A fitted model's guesses for known or invented materials

ML-DFT-r2SCAN run on Zr2Pd3Ga4 (Cmce, no. 64) finished: T_lum (film thickness 10 nm) = 29 %